Machine-learning estimates, not calculations

## hexagonal AuSn(10-11)/wurtz-stannite AgCd2GaS4(110) junction
ML-predicted r2SCAN+rVV10 results
remark: this method failed a lab check: work of separation
interface separation energy: 0.7 J/m²

## hexagonal Nb4AlC3(0001)/cubic HfO2(111) junction
ML-predicted r2SCAN+rVV10 results
remark: this method failed a lab check: work of separation
interface separation energy: 1.9 J/m²

## C15 HfMo2(111)/hexagonal NiSb(0001) junction
ML-predicted r2SCAN+rVV10 results
interface separation energy: 4.3 J/m²

## tetragonal Cu2ZnSiTe4(110)/sulvanite-type Cu3TaTe4(110) junction
ML-predicted r2SCAN+rVV10 results
interface separation energy: 0.6 J/m²

## Os(0001) on top of ZrSi2(001) (C49 type)
ML-predicted r2SCAN+rVV10 results
remark: this method has passed no lab check, and failed one on pairs that react
work of interfacial separation per unit area: 4.1 J/m²

## orthorhombic YGe(001)/orthorhombic NiGe(011) junction
ML-predicted r2SCAN+rVV10 results
interface separation energy: 2.1 J/m²

## Pm-3m SrHg(110) on I-42d AgGaS2(101)
ML-predicted r2SCAN+rVV10 results
remark: this method failed a lab check: work of separation
interface separation energy: 1.6 J/m²

## Cmcm ZrSi2(010) on Pm-3m Ni3Si(100)
ML-predicted r2SCAN+rVV10 results
interface separation energy: 5.3 J/m²

## C15 YPt2(111)/tetragonal K2MgH4(001) junction
ML-predicted r2SCAN+rVV10 results
remark: this method failed a lab check: work of separation
interface separation energy: 1 J/m²

## fcc Ag(100)/orthorhombic Ru5Si3(010) junction
ML-predicted r2SCAN+rVV10 results
interface separation energy: 2.5 J/m²

## 413 MAX phase AlTi4N3(0001)/cubic TbHg(111) junction
ML-predicted r2SCAN+rVV10 results
interface separation energy: 3.1 J/m²

## tetragonal V5Si3(100)/cubic CoSi(110) junction
ML-predicted r2SCAN+rVV10 results
interface separation energy: 4.1 J/m²

## rhombohedral Ni3C(10-14)/tetragonal TiSb2(101) junction
ML-predicted r2SCAN+rVV10 results
interface separation energy: 3.4 J/m²

## hexagonal Zn(10-10)/orthorhombic GdAlO3(110) junction
ML-predicted r2SCAN+rVV10 results
remark: this method failed a lab check: work of separation
interface separation energy: 0.9 J/m²

## Re(0001) on top of BaSO4(100) (baryte type)
ML-predicted r2SCAN+rVV10 results
remark: this method failed a lab check: a work of adhesion's change between two substrates
work of interfacial separation per unit area: 0.7 J/m²

## R-3c Ti2O3(0001) on P63/mmc BN(0001)
ML-predicted r2SCAN+rVV10 results
remark: this method failed a lab check: work of separation
interface separation energy: 0.5 J/m²

## bcc K(110)/cubic K2Se(110) junction
ML-predicted r2SCAN+rVV10 results
remark: this method failed a lab check: work of separation
interface separation energy: 0.3 J/m²

## tetragonal GeO2(110)/tetragonal Ba2ZnN2(110) junction
ML-predicted r2SCAN+rVV10 results
interface separation energy: 1 J/m²

## TiSi2(111) (Fddd)/cubic PtSn2(110) junction
ML-predicted r2SCAN+rVV10 results
interface separation energy: 1.5 J/m²

## trigonal Sb2Te(0001)/cubic CdF2(110) junction
ML-predicted r2SCAN+rVV10 results
remark: this method failed a lab check: work of separation
interface separation energy: 0.5 J/m²

## trigonal CaSb2O6(10-12)/ferroelectric orthorhombic HfO2(100) junction
ML-predicted r2SCAN+rVV10 results
interface separation energy: 2.1 J/m²

## monoclinic CuAl(11-2)/antiperovskite Ti3InN(100) junction
ML-predicted r2SCAN+rVV10 results
interface separation energy: 2.7 J/m²

## δ-NbN(100)/fcc Ni(111) junction
ML-predicted r2SCAN+rVV10 results
interface separation energy: 3 J/m²

## cubic Pd3Sn(111)/CrB-type NiB(110) junction
ML-predicted r2SCAN+rVV10 results
interface separation energy: 2.9 J/m²